Surrogate-model predictions

crystal; symmetry; case; theory; remark; result
beta-gallia; -; complex formed by a Fe interstitial defect and a Ta-on-Ga substitution; surrogate HSE06; -; binding energy (positive if they attract) (Fermi level at the conduction band's bottom) 0.27 eV
zinc-blende SiGe; F-43m; N on Ge's site next to interstitial Li, an ordered alloy; ML-HSE06; -; binding energy (positive if they attract) (N_Ge(-1) + Li_i(+1) → N_Ge–Li_i(0)) 1.01 eV
bixbyite indium sesquioxide; -; complex formed by a Fe interstitial defect and an Ag-on-In substitution; ML-estimated HSE06; -; binding energy (positive if they attract) (Fermi level at the conduction band's bottom) 1.6 eV
zinc-blende cadmium(II) telluride; F-43m, No. 216; Ru diffusing interstitially, q=+2; ML-predicted HSE06; -; migration barrier 0.92 eV
sinoite (disilicon dinitride oxide); -; complex formed by a Sr-on-Si substitution and a Mn-on-Si substitution; ML-estimated HSE06; shallow levels aren't counted; transition level above valence band (+1/0) 1.06 eV
wurtzite zinc monoxide; P63mc, No. 186; complex formed by a Ti-on-Zn substitution and a Fe-on-Zn substitution; ML-estimated HSE06; -; binding energy (positive if they attract) (between neutral defects) 0.16 eV
sphalerite zinc telluride; -; complex formed by a Mo-on-Zn substitution and a Ca-on-Zn substitution; ML-predicted HSE06; shallow levels aren't counted; transition level above valence band (0/-1) 1.97 eV
c-elemental silicon; -; complex formed by a Cl interstitial defect and Pd at a substitutional site; surrogate HSE06; shallow levels aren't counted; transition level above valence band (+1/0) 0.58 eV
ZrSiO4; I41/amd; Sr on Si's site next to Ti on Zr's site; ML-estimated HSE06; shallow levels aren't counted; transition level above valence band (+2/+1) 0.49 eV
Si3N4; P63/m; Y migration by the interstitial mechanism, β-phase, charge +3; ML-r2SCAN; -; migration barrier 0.42 eV
α-aluminium oxide; -; complex formed by a Be interstitial defect and a Cd-on-Al substitution; ML-estimated HSE06; -; binding energy (positive if they attract) (Cd_Al(-1) + Be_i(0) → Cd_Al–Be_i(-1)) 0.45 eV
InGaZnO4 (indium gallium zinc oxide); P2/m, No. 10; complex formed by a Sc-on-In substitution and a Cd-on-Zn substitution, chemically ordered alloy; ML-HSE06; -; binding energy (positive if they attract) (Fermi level at mid-gap) 0.07 eV
bixbyite yttrium(III) oxide; -; complex formed by a Zn-on-Y substitution and a Nb-on-Y substitution; ML-HSE06; shallow levels aren't counted; transition level below conduction band (0/-1) 1.24 eV
diamond-cubic Ge; Fd-3m; B on Ge's site next to Ta on Ge's site; ML-predicted HSE06; -; binding energy (positive if they attract) (between neutral defects) 1.16 eV
monoclinic zirconium oxide; P21/c, No. 14; complex formed by an Y-on-Zr substitution and a C-on-Zr substitution; ML-predicted HSE06; shallow levels aren't counted; transition level above valence band (+3/+2) 0.22 eV
fluorite calcium difluoride; -; complex formed by a Ca vacancy and a Sn-on-Ca substitution; estimated HSE06; shallow levels aren't counted; transition level above valence band (+2/+1) 0.99 eV